# Neural-network predictions for real and hypothetical materials (not calculations)

Q: What does ML-r2SCAN give for Ba2BeO3 (C2/c) (at 300 K)?
A: The isotopically pure κph is 1.85 W/m-K.

Q: What does ML-r2SCAN give for Sn2As5 (C2/m)?
A: The r2SCAN-BTE orientationally averaged lattice thermal conductivity at 300 K in the isotopically pure limit is 7.4 W/m-K.